* Ag$_2$Al in #189: ML-r2SCAN G 38.2 GPa
* La15YSi24O72 in P1, interstitial O, in the growth that favours it most: ML-r2SCAN with HSE06 band edges (remark: further charges may be stable) formation energy (E$_F$ = E$_g$/2) 0.94 eV